These calculated values have been blurred a little, so none is exact

1. zircon (ZrSiO4), lanthanum-lanthanum pair (La_Zr–La_Zr): approximate HSE06 binding energy of the complex (isolated defects minus complex) for La_Zr• + La_Zr• ⇌ (La_Zr-La_Zr)•• 0.2 eV
2. theta-Al2O3, gallium-gallium pair (Ga_Al–Ga_Al): approximate HSE06 (remark: some electrons of Ga_Al–Ga_Al(-2) may be the host's own; the host may rearrange around Ga_Al–Ga_Al(-2)) binding energy of the complex (isolated defects minus complex) for Ga_Al× + Ga_Al× + 2 e⁻ ⇌ (Ga_Al-Ga_Al)′′ 0.31 eV
3. monoclinic HfO2, niobium-lanthanum pair (Nb_Hf–La_Hf): approximate HSE06 binding energy of the complex (isolated defects minus complex) for La_Hf× + Nb_Hf• ⇌ (La_Hf-Nb_Hf)• 0.21 eV
4. diamond cubic Si (Fd-3m), Ge on Si's site next to interstitial Co: approximate HSE06 binding energy of the complex (isolated defects minus complex) for neutral pair from neutral constituents -0.46 eV
5. gallium phosphide (GaP), silicon-cadmium pair (Si_Ga–Cd_Ga): approximate HSE06 binding energy of the complex (isolated defects minus complex) for neutral pair from neutral constituents 1.93 eV
6. 4H-SiC, nitrogen-oxygen pair (N_i–O_C): approximate HSE06 (remark: O_C–N_i(+1) can rearrange into a lower defect; O_C–N_i can rearrange into a lower defect; N_i can rearrange into a lower defect) binding energy of the complex (isolated defects minus complex) for Fermi energy at mid-gap 2.48 eV
7. low quartz (SiO2), oxygen-zirconium pair (O_i–Zr_Si): approximate HSE06 binding energy of the complex (isolated defects minus complex) for Zr_Si× + O_i′ ⇌ (Zr_Si-O_i)′ 0.8 eV
8. hexagonal La2O3, nitrogen-nitrogen pair (N_O–N_O): approximate HSE06 (remark: N_O–N_O(+4) may not be converged; the host may rearrange around N_O(+2); a level of N_O–N_O may be missing) binding energy of the complex (isolated defects minus complex) for N_O•• + N_O•• ⇌ (N_O-N_O)•••• 3.29 eV
9. zinc oxide (ZnO), zinc divacancy (V_Zn–V_Zn): approximate HSE06 (remark: the host may rearrange around v_Zn–v_Zn(0)) binding energy of the complex (isolated defects minus complex) for neutral pair from neutral constituents 1.4 eV
10. baddeleyite (ZrO2), vacancy-niobium pair (V_O–Nb_Zr): approximate HSE06 binding energy of the complex (isolated defects minus complex) for neutral pair from neutral constituents 0.01 eV
11. Ge, hydrogen-tin pair (H_i–Sn_Ge): approximate HSE06 binding energy of the complex (isolated defects minus complex) for neutral pair from neutral constituents -0.07 eV
12. aluminum nitride (AlN), calcium-boron pair (Ca_Al–B_Al): approximate HSE06 binding energy of the complex (isolated defects minus complex) for B_Al× + Ca_Al′ ⇌ (B_Al-Ca_Al)′ 0.47 eV